Surrogate-model predictions

HfZrO4 (Pc), La on Zr's site next to Sr on Zr's site, an ordered alloy by surrogate HSE06 => pair binding energy (La_Zr× + Sr_Zr•• ⇌ (La_Zr–Sr_Zr)••, > 0 is attractive) 0.14 eV
AlN, N-In pair (N_i–In_Al) by ML-estimated HSE06 => pair binding energy (In_Al× + N_i′′′ ⇌ (In_Al–N_i)′′′, > 0 is attractive) 0.2 eV
tungstenite (WS2) (P63/mmc), H-Si pair (H_i–Si_S) by ML-predicted HSE06 => pair binding energy (Si_S× + H_i• ⇌ (Si_S–H_i)•, > 0 is attractive) 1.06 eV
Ge, Na-Al pair (Na_i–Al_Ge) by estimated HSE06 => pair binding energy (n-type limit, E_F = E_c, > 0 is attractive) 0.38 eV